Estimates, from a fitted model

Columns: ML-estimated bandgap [electron volts]; ML-estimated thermal conductivity κ [W/m·K]; ML-estimated volume per atom V₀ [Å^3]
GaPSi = 1.74 36.2 20
NaSbB2O6 = 4.40 6.6 10.7
GaO<sub>2</sub> = 4.29 13.9 10.3
Pd<sub>6</sub>S<sub>5</sub>Br<sub>2</sub> = 1.15 2.82 19.6
KSSb = 1.30 2.19 32
CdH<sub>10</sub>C<sub>4</sub>S<sub>2</sub> = 4.00 1.70 11.5
In1.51Cu0.49Se2.5 = 1.04 2.52 27
GeS<sub>4</sub>SrZn = 3.44 1.46 24
Ba<sub>5</sub>Ta<sub>11</sub>O<sub>30</sub> = 3.59 2.57 13.6
Sn0.95Ca0.05Se = 0.88 1.14 27
Cs<sub>2</sub>OsCl<sub>6</sub> [Fm-3m, no. 225] = 1.75 0.73 30
EuCu<sub>2</sub>SnO<sub>4</sub> = 1.79 2.84 14.4
SrCo2Re4O11 = 0.91 3.93 11.1
SrSc<sub>2</sub>Te<sub>4</sub> = 1.02 1.28 31
NaYTe<sub>1.94</sub>Se<sub>0.06</sub>O<sub>6</sub> = 3.86 1.35 15.7
AgF(PS<sub>3</sub>)<sub>2</sub> = 2.30 0.96 22